Surrogate-model predictions for materials that may not exist (not simulated directly).

ML-r2SCAN run on La3NdSc4O12 in Pm finished: sub-gap reflectivity R = 0.132
ML-r2SCAN+rVV10 run on ordered KCl0.5Br0.5 in R-3m finished: m* of holes parallel to the (001) plane = 3.05 m0